Estimates for ideal, clean interfaces

{"formula": "VTc (110)/Hf (10-10) interface", "xc": "ML-predicted r2SCAN+rVV10", "work of separation [J/m²]": 4.64}
{"formula": "Al (111) on WO2 (111)", "xc": "ML-predicted r2SCAN+rVV10", "remark": "this method has passed no lab check, and failed one on pairs that react", "work of separation [J/m²]": 2.13}
{"formula": "GaAs (110)/cubic PbTiO3 (110) interface", "xc": "ML-predicted r2SCAN+rVV10", "work of separation [J/m²]": 1.4}
{"formula": "P4/mmm CuAu(101) on Fm-3m HoTe(100)", "xc": "ML-predicted r2SCAN+rVV10", "work of separation [J/m²]": 1.71}
{"formula": "R32 Ni3Se2(10-11) on Pm-3m NbO(100)", "xc": "ML-predicted r2SCAN+rVV10", "work of separation [J/m²]": 2.79}
{"formula": "Hf2Si (211)/Ca3SnO (110) interface", "xc": "ML-predicted r2SCAN+rVV10", "remark": "this method failed a lab check: work of separation", "work of separation [J/m²]": 1.36}
{"formula": "Mo (111)/Ni2Si (100) interface", "xc": "ML-predicted r2SCAN+rVV10", "work of separation [J/m²]": 4.75}
{"formula": "K3OI (100)/Bi2TeO6 (010) interface", "xc": "ML-predicted r2SCAN+rVV10", "work of separation [J/m²]": 1.85}
{"formula": "MgAu (110)/CuScO2 (10-10) interface", "xc": "ML-predicted r2SCAN+rVV10", "remark": "this method failed a lab check: work of separation", "work of separation [J/m²]": 1.23}
{"formula": "Pr (0001)/Mo (110) interface", "xc": "ML-predicted r2SCAN+rVV10", "work of separation [J/m²]": 3.14}
{"formula": "ThGe (100)/Fe3Al (100) interface", "xc": "ML-predicted r2SCAN+rVV10", "work of separation [J/m²]": 2.82}
{"formula": "VNi3 (112)/NbSe3 (10-1) interface", "xc": "ML-predicted r2SCAN+rVV10", "work of separation [J/m²]": 1.61}
{"formula": "Mo(110) on Al-ended Ti2AlN(0001) (211 MAX structure)", "xc": "ML-predicted r2SCAN+rVV10", "remark": "this method has passed no lab check, and failed one on pairs that react", "work of separation [J/m²]": 4.63}
{"formula": "B (01-12)/polar orthorhombic ZrO2 (100) interface", "xc": "ML-predicted r2SCAN+rVV10", "work of separation [J/m²]": 2.89}
{"formula": "Mo2N (001)/AgAlO2 (10-10) interface", "xc": "ML-predicted r2SCAN+rVV10", "remark": "this method failed a lab check: work of separation", "work of separation [J/m²]": 1.81}
{"formula": "Be (0001) on CaTiO3 (001)", "xc": "ML-predicted r2SCAN+rVV10", "remark": "this method failed a lab check: a work of adhesion's change between two substrates", "work of separation [J/m²]": 1.07}